Estimated by a model fitted to DFT

Crystal	Functional	Remark	Work of separation W_sep [J/m²]
MgF2 (100) [P42/mnm] on a SnO2 (100) [P42/mnm] substrate	surrogate r²SCAN+rVV10	-	0.75
R-3m NiCl2(0001) on P-3m1 SrMg2N2(0001)	surrogate r²SCAN+rVV10	-	0.47
AlAs (110) [F-43m] on an AgLaOS (001) [P4/nmm] substrate	surrogate r²SCAN+rVV10	-	1.03
P63/mmc V2GaC(0001) on Pm-3m HoHg(110)	surrogate r²SCAN+rVV10	-	3.18
CuAu3 (111) [Pm-3m] on an Ag (110) [Fm-3m] substrate	surrogate r²SCAN+rVV10	-	2.18
Ba2TiO4 (001) [P21/c] on a NaYS2 (10-14) [R-3m] substrate	surrogate r²SCAN+rVV10	-	1.02
TiSi2 (010) [Fddd] on a BN (0001) [P63/mmc] substrate	surrogate r²SCAN+rVV10	this method failed a lab check: work of separation	0.35
Nd (0001) [P63/mmc] on a ZrRh3 (110) [Pm-3m] substrate	surrogate r²SCAN+rVV10	-	3.92
TiSi2 (021) [Cmcm] on a Pr2O3 (01-11) [P-3m1] substrate	surrogate r²SCAN+rVV10	this method failed a lab check: work of separation	1.36
I4/mcm Hf2Si(211) on I4/mmm Pt2Si(101)	surrogate r²SCAN+rVV10	-	3.53
NbFeSb (110) [F-43m] on a Si2CN4 (100) [Aea2] substrate	surrogate r²SCAN+rVV10	-	1.66
Hf (10-11) [P63/mmc] on an InAs (100) [F-43m] substrate	surrogate r²SCAN+rVV10	this method failed a lab check: work of separation	2.67